Estimated by a model fitted to DFT

crystal & theory & remark & work of separation [J/m²] \\
\hline
NiAl(110)/TiSi-terminated Mn5Si3-type Ti₅Si₃(0001) stack & estimated r2SCAN+rVV10 & this method has passed no lab check, and failed one on pairs that react & 2.8 \\
face-centered cubic Pt(111)/tetragonal NbPd₃(001) junction & estimated r2SCAN+rVV10 & - & 5.35 \\